Learned estimates of DFT results for possibly hypothetical materials (not simulated directly):

formula  space group  case  method  remark  result
Ti3Zr2Ge3  P6_3/mcm  (0001) surface  ML-PBEsol  -  surface energy 1.97 J/m2
Co2GeO3  C2/c  temperature: 300  ML-r2SCAN  -  isotope-pure κ_ph at T = 300 K, averaged over directions (BTE, r2SCAN) 5.4 W/mK
Sr3In4O9  R32  -  ML-r2SCAN  without LO-TO splitting  ω_max(Γ) 653 1/cm
PbZrxSn1−xO3 (x = 0.75)/NaTaO3 grown on KNbO3(001)  -  -  an ML model of a dielectric-dependent hybrid+SOC  this method failed a lab check  valence-band offset (PbZr0.75Sn0.25O3 minus NaTaO3) 0.81 eV
TlBa2AsO  Pnma  -  ML-r2SCAN+rVV10  -  K_0 40.1 GPa
GaN  F-43m  Mn on Ga's site  ML-r2SCAN with HSE06 band edges  further charges may be stable  (-/0) acceptor level above the valence band 1.95 eV
β-AlxIn1−xGaO3 (x = 0.75)/β-(AlxGa1−x)2O3 (x = 0.25) grown on β-Ga2O3(010)  -  -  an ML model of a dielectric-dependent hybrid+SOC  this method failed a lab check  conduction-band offset (β-Al0.5Ga1.5O3 minus β-Al0.75In0.25GaO3) -0.04 eV
TaNb2W  P4/mmm  -  ML-r2SCAN  -  rigidity modulus 48.4 GPa